Estimated by a model fitted to DFT

{"compound": "monoclinic HfO2", "space_group": "P21/c", "system": "single Na interstitial and a vacancy left by a missing Hf atom on neighbouring sites", "method": "estimated HSE06", "remark": "shallow levels aren't counted", "transition level below conduction band (-1/-3) [eV]": 3.87}